Machine-learning estimates, not calculations

When interstitial vanadium neighboring F substituting for O in o-hafnium oxide (Pca2_1) is calculated with estimated HSE, the E_b (isolated defects minus complex) for (F_{O}-vanadium_{i})^{0} formed from F_{O}^{+1} + vanadium_{i}^{-1} is 0.37 eV.
We ran ML-estimated HSE on interstitial Li neighboring Al substituting for In in bixbyite indium oxide and found that its E_b (isolated defects minus complex) for Fermi level at the conduction band minimum is 0.2 eV.
We ran ML-predicted HSE on Mn on Al's site next to Si on Al's site in α-Al2O3 (R-3c) and found that its E_b (isolated defects minus complex) for Fermi level in the middle of the gap is 0.66 eV.
When Mn on Al's site next to Zn on Al's site in wurtzite AlN (P63mc) is calculated with ML-HSE, the E_b (isolated defects minus complex) for (Mn_{Al}-Zn_{Al})^{0} formed from Mn_{Al}^{+1} + Zn_{Al}^{-1} is 0.71 eV.
We ran estimated HSE on La on Ga's site next to N on As's site in zinc-blende GaAs (F-43m) and found that its E_b (isolated defects minus complex) for (La_{Ga}-N_{As})^{0} formed from La_{Ga}^{0} + N_{As}^{0} is 0.75 eV.
We ran estimated HSE on As on Zr's site next to La on Hf's site in HfZrO4 (Pc) (an ordered alloy) and found that its E_b (isolated defects minus complex) for Fermi level at the conduction band minimum is 0.02 eV.
We ran ML-predicted HSE on Ta substituting for Mo neighboring Li substituting for Mo in 2H-molybdenum disulfide and found that its E_b (isolated defects minus complex) for neutral defects is 0.47 eV.
We ran estimated HSE on interstitial vanadium neighboring Ti substituting for C in 3C-silicon carbide (F-43m) and found that its E_b (isolated defects minus complex) for neutral defects is 0.85 eV.
We ran ML-predicted HSE on the Si self-interstitial neighboring interstitial Fe in tetragonal HfSiO4 (hafnium silicate) (I4_1/amd) and found that its E_b (isolated defects minus complex) for Fermi level in the middle of the gap is 0.51 eV.
We ran estimated HSE on Mg on Ga's site next to Zn on Ga's site in zinc-blende GaSb (F-43m) and found that its E_b (isolated defects minus complex) for Fermi level at the valence band maximum is -0.07 eV.
We ran estimated HSE on S on O's site next to Si on Sn's site in α-SnO (P4/nmm) and found that its E_b (isolated defects minus complex) for (S_{O}-Si_{Sn})^{+1} formed from S_{O}^{0} + Si_{Sn}^{0} + h⁺ is 0.23 eV.
We ran ML-HSE on As on O's site next to Ga on Si's site in alpha-quartz SiO2 (P3221) and found that its E_b (isolated defects minus complex) for neutral defects is 3.47 eV.
When Sb on Si's site next to interstitial vanadium (V, which isn't a vacancy) in diamond cubic Si (Fd-3m) is calculated with ML-predicted HSE, the E_b (isolated defects minus complex) for neutral defects is 0.34 eV.
When the O self-interstitial neighboring C substituting for O in baddeleyite (zirconia) is calculated with ML-predicted HSE, the E_b (isolated defects minus complex) for (C_{O}-O_{i})^{+4} formed from C_{O}^{+4} + O_{i}^{0} is 4.41 eV.
We ran estimated HSE on Mo substituting for Sc neighboring La substituting for Sc in cubic scandium oxide (Ia-3) and found that its E_b (isolated defects minus complex) for neutral defects is 0.25 eV.
We ran ML-HSE on Cd on Ga's site next to interstitial Co in wurtzite GaN (P63mc) and found that its E_b (isolated defects minus complex) for (Cd_{Ga}-Co_{i})^{0} formed from Cd_{Ga}^{-1} + Co_{i}^{+1} is 0.75 eV.
When interstitial K neighboring a substitutional P dopant in Ge (germanium) is calculated with ML-predicted HSE, the E_b (isolated defects minus complex) for (P_{Ge}-K_{i})^{0} formed from P_{Ge}^{+1} + K_{i}^{+1} + 2 e⁻ is 0.13 eV.
We ran ML-HSE on interstitial C neighboring Zn substituting for Ga in monoclinic gallium oxide and found that its E_b (isolated defects minus complex) for (Zn_{Ga}-C_{i})^{-1} formed from Zn_{Ga}^{-1} + C_{i}^{0} is 0.32 eV.
We ran ML-HSE on Si substituting for Y neighboring S substituting for O in cubic yttrium oxide and found that its E_b (isolated defects minus complex) for neutral defects is 1.28 eV.
We ran estimated HSE on Hf substituting for Si neighboring C substituting for N in sinoite (disilicon dinitride oxide) and found that its E_b (isolated defects minus complex) for (C_{N}-Hf_{Si})^{+1} formed from C_{N}^{+1} + Hf_{Si}^{0} is -0.06 eV.
We ran surrogate HSE on C on Mg's site next to interstitial Mn in MgO (Fm-3m) and found that its E_b (isolated defects minus complex) for (C_{Mg}-Mn_{i})^{+5} formed from C_{Mg}^{+2} + Mn_{i}^{+3} is -0.35 eV.
When Y substituting for Sr neighboring Fe substituting for Ti in tetragonal strontium titanate (I4/mcm) is calculated with ML-predicted HSE, the E_b (isolated defects minus complex) for (Fe_{Ti}-Y_{Sr})^{0} formed from Fe_{Ti}^{-1} + Y_{Sr}^{+1} is -0.04 eV.
We ran surrogate HSE on Y substituting for Ga neighboring P substituting for Ga in CuAu-I ordered InGaAs2 (an ordered alloy) and found that its E_b (isolated defects minus complex) for neutral defects is 0.25 eV.
We ran ML-HSE on C on O's site next to interstitial Ni in rhombohedral LaAlO3 (R-3c) and found that its E_b (isolated defects minus complex) for (C_{O}-Ni_{i})^{+6} formed from C_{O}^{+4} + Ni_{i}^{+2} is -0.41 eV.